# Neural-network predictions for possibly hypothetical materials (not first-principles results)

We ran ML-HSE06 on the (01-11) surface plane of SrBa₂H₆ (space group P-3m1) (from the bulk band edges) and found that its IP is 4.72 eV.